Crystal & Symmetry & Theory & Unsigned degree of spin polarisation at E_F [%] \\
\hline
Y2PdCuGa4 & Amm2 & ML-r2SCAN & 5.3 \\